Surrogate-model predictions

{"formula": "C15 YRh2(111) grown on rutile IrO2(101)", "xc": "ML-r²SCAN+rVV10", "work of separation [J/m²]": 4.6}
{"formula": "hexagonal Zr5Ge3(10-10) grown on tetragonal ZnSnAs2(110)", "xc": "ML-r²SCAN+rVV10", "remark": "this method failed a lab check: work of separation", "work of separation [J/m²]": 2.5}